Surrogate-model predictions

{"compound": "film of tetragonal Nb₄N₅(100) on hexagonal Er(0001)", "method": "ML-estimated r²SCAN+rVV10", "separation work [J m⁻²]": 3.66}
{"compound": "film of cubic Ir(111) on cubic NiSi₂(111)", "method": "ML-estimated r²SCAN+rVV10", "separation work [J m⁻²]": 4.38}